Estimated by a model fitted to DFT

A vacancy of C next to interstitial F in 4H-SiC was studied in ML-estimated HSE06 (remark: shallow levels aren't counted), where its E_C − ε(+1/0) equals 1.22 eV.